Machine-learning estimates, not calculations

The complex formed by O in an interstitial position and an Y substitutional on Si in 4H-SiC (P6_3mc, No. 186) was studied in estimated HSE06, where its association energy (neutral defects, positive = bound) equals 1.25 eV. A hafnium divacancy in HfO2 (Pca2_1, No. 29) was studied in ML-HSE06, where its association energy ((V(Hf)-V(Hf))^× from V(Hf)^× + V(Hf)^×, positive = bound) equals 1.51 eV. The complex formed by Cl in an interstitial position and B at a substitutional site in C (Fd-3m, No. 227) was studied in estimated HSE06, where its association energy (Fermi energy at mid-gap, positive = bound) equals 2.01 eV. Within ML-estimated HSE06, the complex formed by a Sn substitutional on Ge and a Mg substitutional on Ge in zincblende Si0.5Ge0.5 (ordered arrangement of the alloy atoms) is found to have an association energy (Fermi energy at mid-gap, positive = bound) of 0.01 eV. P on Ga's site next to interstitial O in zinc-blende GaAs (F-43m) was studied in ML-predicted HSE06, where its association energy (Fermi energy at the conduction band edge, positive = bound) equals 0.52 eV. The complex formed by K in an interstitial position and an Ag substitutional on Ga in GaN was studied in estimated HSE06, where its association energy (neutral defects, positive = bound) equals 3.14 eV. Within ML-estimated HSE06, the complex formed by Li in an interstitial position and K in an interstitial position in Ge is found to have an association energy (neutral defects, positive = bound) of -0.16 eV. The complex formed by Li in an interstitial position and a Re substitutional on Al in theta-Al2O3 (C2/m, No. 12) was studied in ML-HSE06, where its association energy ((Re(Al)-Li(i))^••• from Re(Al)^•• + Li(i)^•, positive = bound) equals -1.13 eV. The complex formed by a C substitutional on Mo and a B substitutional on Mo in 2H-MoS2 was studied in estimated HSE06, where its association energy (Fermi energy at the valence band edge, positive = bound) equals 0.77 eV. The complex formed by F in an interstitial position and an Al substitutional on In in InGaZnO4 (P2/m, No. 10) (ordered arrangement of the alloy atoms) was studied in estimated HSE06, where its association energy ((Al(In)-F(i))′ from Al(In)^× + F(i)′, positive = bound) equals 0.2 eV. Within ML-HSE06, the complex formed by an Y substitutional on Zr and a P substitutional on O in zircon (ZrSiO4) is found to have an association energy ((P(O)-Y(Zr))^•••• from P(O)^••••• + Y(Zr)′, positive = bound) of 1.87 eV. Within surrogate HSE06, the complex formed by Ni in an interstitial position and a B vacancy in cubic BN is found to have an association energy ((V(B)-Ni(i))′′′ from V(B)′′′ + Ni(i)^×, positive = bound) of 3.06 eV.